{"formula": "MgHf2ZrGe4", "sg": "Imma", "xc": "ML-r²SCAN", "formation energy [eV per atom]": -0.57}
{"formula": "VRu3Au2", "sg": "Cmmm", "xc": "ML-r²SCAN", "formation energy [eV per atom]": 0.03}